Estimated by a model fitted to DFT

Within estimated r2SCAN+rVV10, P6/mmm yttrium disilicide (10-11)/R3m potassium bromate (11-20) (remark: this method failed a lab check: work of separation) is found to have an interface separation energy of 2.34 J/m².
Within estimated r2SCAN+rVV10, I4/mcm Ir3Si(110)/Pm-3m LaMg(110) is found to have an interface separation energy of 4.22 J/m².
Within estimated r2SCAN+rVV10, Pm-3m iron rhodium (110)/Pm-3m YPd3(100) is found to have an interface separation energy of 3.57 J/m².
P63/mmc Re(0001) on Pbcn W2C(010) was studied in estimated r2SCAN+rVV10, where its interface separation energy equals 5.4 J/m².
Fm-3m lead(110)/I-4 trinickel phosphide (110) was studied in estimated r2SCAN+rVV10, where its interface separation energy equals 1.62 J/m².
Pnma dinickel germanide (001)/I4/m Nb21S8(110) was studied in estimated r2SCAN+rVV10, where its interface separation energy equals 4.71 J/m².
Cmcm LaRh(001)/R-3m bismuth telluride (0001) was studied in estimated r2SCAN+rVV10 (remark: this method failed a lab check: work of separation), where its interface separation energy equals 1.73 J/m².
Pnma ZrPtGe(101)/Ibam Ti6Ge5(010) was studied in estimated r2SCAN+rVV10, where its interface separation energy equals 2.89 J/m².
Pm-3m Pd3Sn(111)/P6_3/mmc molybdenum diselenide (0001) was studied in estimated r2SCAN+rVV10 (remark: this method failed a lab check: work of separation), where its interface separation energy equals 0.94 J/m².
Within estimated r2SCAN+rVV10, F-43m beryllium sulfide (110)/Fm-3m barium sulfide (100) is found to have an interface separation energy of 0.4 J/m².
Pm-3m ThRh3(111) on P63/mmc Ti2AlC(0001) was studied in estimated r2SCAN+rVV10, where its interface separation energy equals 4.49 J/m².
Within estimated r2SCAN+rVV10, R-3 Ba2BiSbO6(01-12) on Fm-3m PbSe(100) is found to have an interface separation energy of 0.63 J/m².
Within estimated r2SCAN+rVV10, iridium(111) deposited on Al-terminated 211 MAX-type Ti2AlC(0001) (remark: this method has passed no lab check, and failed one on pairs that react) is found to have a work of interfacial separation per unit area of 4.92 J/m².
Within estimated r2SCAN+rVV10, Cmcm Pd3Te2(010)/Fd-3m germanium(100) (remark: this method failed a lab check: work of separation) is found to have an interface separation energy of 2.44 J/m².
Fm-3m lanthanum bismuthide (100)/Fm-3m zirconium carbide (100) was studied in estimated r2SCAN+rVV10, where its interface separation energy equals 1.53 J/m².
Within estimated r2SCAN+rVV10, Pnma SrNbO3(010)/P6_3/mmc lanthanum fluoride selenide (10-10) (remark: this method failed a lab check: work of separation) is found to have an interface separation energy of 1.25 J/m².
Within estimated r2SCAN+rVV10, Im-3m tantalum(100)/Im-3m molybdenum(111) is found to have an interface separation energy of 4.89 J/m².
Fm-3m mercury polonide (110)/Ama2 Sr2GeSe4(100) was studied in estimated r2SCAN+rVV10 (remark: this method failed a lab check: work of separation), where its interface separation energy equals 0.68 J/m².
Within estimated r2SCAN+rVV10, R-3m RbDyS2(10-11)/Pmn2_1 copper selenophosphate (110) is found to have an interface separation energy of 0.53 J/m².
C2/c lanthanum niobate (110)/Fm-3m rubidium oxide (100) was studied in estimated r2SCAN+rVV10, where its interface separation energy equals 1.3 J/m².
Fm-3m scandium dodecaboride (110)/Cmcm Hf3AlN(010) was studied in estimated r2SCAN+rVV10, where its interface separation energy equals 5.2 J/m².
Within estimated r2SCAN+rVV10, P6_3/mmc chromium aluminum carbide (0001)/Pm-3m praseodymium hexaboride (111) is found to have an interface separation energy of 4.04 J/m².
Cmcm tin selenide (010)/Fm-3m calcium sulfide (100) was studied in estimated r2SCAN+rVV10, where its interface separation energy equals 0.41 J/m².
Fm-3m aluminum(111)/Pnma dicobalt silicide (001) was studied in estimated r2SCAN+rVV10, where its interface separation energy equals 3.68 J/m².